Values estimated by a neural network for materials that may not exist:

| compound | symmetry | functional | remark | highest phonon wavenumber at q = 0 (without LO–TO splitting) [cm-1] |
|---|---|---|---|---|
| triclinic O16 Sn7 W1 | P-1, #2 | ML-r2SCAN meta-GGA | without LO-TO splitting | 779 |
| AgIn2 | I4/mcm | ML-r2SCAN meta-GGA | without LO-TO splitting | 152 |
| monoclinic Co4 Mn3 O13 | C2/m, #12 | ML-PBEsol+U | without LO-TO splitting | 680 |
| cubic Ir1 Tm2 | Fd-3m, #227 | ML-r2SCAN meta-GGA | without LO-TO splitting | 165 |
| triclinic As4 Nb2 O14 Sr1 | P-1, #2 | ML-r2SCAN+U | without LO-TO splitting | 971 |
| monoclinic As1 Cr3 Cs2 S8 | C2, #5 | ML-r2SCAN meta-GGA | without LO-TO splitting | 441 |
| trigonal Na1 Sb1 Te2 | P-3m1, #164 | ML-r2SCAN+rVV10 | without LO-TO splitting | 173 |
| tetragonal Co5 Sb5 Ta4 | I-4, #82 | ML-r2SCAN meta-GGA | without LO-TO splitting | 294 |
| rhombohedral Li4 O12 Ta3 V1 | R3, #146 | ML-r2SCANh | without LO-TO splitting | 941 |
| LaCd2BiTe4S | P-4 | ML-r2SCAN+rVV10 | without LO-TO splitting | 251 |
| Rh2MnSi | Fm-3m | ML-r2SCAN meta-GGA | without LO-TO splitting | 285 |
| orthorhombic Ca1 Pt1 Zn1 | Pnma, #62 | ML-r2SCAN meta-GGA | without LO-TO splitting | 211 |
| Sn4BiAsO7 | Pmc21 | ML-r2SCAN+rVV10 | without LO-TO splitting | 723 |
| monoclinic ordered ZrGe0.75Si0.25 | P2_1/m, #11 | ML-r2SCAN meta-GGA | without LO-TO splitting | 346 |
| triclinic Ge2 Se3 | P-1, #2 | ML-r2SCAN+rVV10 | without LO-TO splitting | 304 |
| KNa2CaFe2(AsO4)3 | C2/c | ML-r2SCAN+U | without LO-TO splitting | 887 |